ordered Cd0.5Zn0.5Se [Pna21, #33], temperature: 300
functional: ML-r2SCAN meta-GGA
mean lattice thermal conductivity with one isotope of each element at 300 K by the Boltzmann equation in r2SCAN: 5 W/(m K)

PdNdRbO3 [C2/m, #12]
functional: ML-r2SCAN meta-GGA
mean lattice thermal conductivity with one isotope of each element at 300 K by the Boltzmann equation in r2SCAN: 4 W/(m K)